Learned estimates of DFT results

We ran ML-r2SCAN+D3 on amorphous Ge38Ga6S37Te19 (remark: a learned potential made the glass) and found that its predicted E<sub>gap</sub> (excl. tail states) is 1.43 eV. When amorphous As<sub>42</sub>Sb<sub>9</sub>Se<sub>49</sub> (at.%) is calculated with ML-r2SCAN+D3 (remark: a learned potential made the glass), the predicted E<sub>gap</sub> (excl. tail states) is 1.57 eV. We ran ML-DFT-HSE06 on amorphous Ge<sub>9</sub>Sb<sub>40</sub>Te<sub>16</sub>Se<sub>35</sub> (at.%) (remark: a learned potential made the glass) and found that its predicted E<sub>gap</sub> (excl. tail states) is 1.50 eV. When amorphous Al<sub>0.48</sub>Si<sub>0.33</sub>Sc<sub>0.19</sub>O<sub>1.11</sub>N<sub>0.37</sub> is calculated with ML-DFT-HSE06 (remark: a learned potential made the glass), the predicted gap with tail states is 4.32 eV.